These calculated values have been blurred a little, so none is exact

wurtzite GaN [P63mc], carbon atom occupying a gallium site next to an extra, interstitial nitrogen atom by approximate HSE06 → binding energy (Fermi level at mid-gap) 2.11 eV